Learned estimates of DFT results for real and hypothetical materials (not first-principles results):

Q: What does ML-r2SCAN+rVV10 give for BaSrSeO (R3m)?
A: The elastic shear modulus is 27.9 GPa.